Estimated by a model fitted to DFT

wurtzite AlN in P63mc, As on N's site next to interstitial H by surrogate HSE06 => pairing energy (As_N⁺ + Hᵢ⁺ -> (As_N-Hᵢ)²⁺, isolated defects minus complex) -0.18 eV
Ge (germanium), (As_Ge + Liᵢ) complex by surrogate HSE06 => pairing energy (neutral pair from neutral constituents, isolated defects minus complex) 0.05 eV